Estimates, from a fitted model

ML-estimated band gap [eV]
P$_{0.48}$V$_{5.52}$O$_{13}$: 1.3
K3As2H7O10: 5.3
K2CsAs: 0.9
Sb0.85SP0.15I: 1.9
Cs$_{3}$Te$_{3}$PO$_{13}$: 3.3
CeN$_{0.96}$S$_{0.04}$O$_{4}$: 3.4
Br$_{2}$Cl$_{4}$Rb$_{2}$Sn: 3.5
Ca$_{0.9}$Sr$_{0.1}$CrO$_{3}$ [Pnma, No. 62]: 0.9
SnLi$_{3}$SbS$_{5}$: 2.1
SnCu$_{2}$MgSe$_{4}$: 1.2
Pb$_{12}$Ge$_{17}$Y$_{8}$O$_{58}$ [P$\bar{4}$, No. 81]: 3.8
BaWO5.98Te0.02S: 3.8
GaTe$_{0.5}$Se$_{0.5}$: 1.7
B$_{5.52}$Al$_{0.48}$As: 3.1
Gd$_{0.98}$Eu$_{0.01}$Dy$_{0.002}$Tb$_{0.008}$AlO$_{3}$: 7.1
Sr$_{4}$Ba$_{0.75}$Pb$_{0.25}$Au$_{2}$O$_{8}$: 2.1
Bi$_{4}$CdTe$_{7}$: 0.26
Co(BiO3)2: 1.0
NaCuPS3: 2.6
Ga$_{2}$Mn$_{3}$EuSe$_{7}$: 1.8
Nd$_{6}$SrBa$_{2}$SO$_{15}$: 4.6
AgAlBa$_{4}$S$_{6}$: 3.0
Pd$_{2}$MgRb$_{4}$Cl$_{14}$: 1.8
AgScEuS$_{3}$: 1.8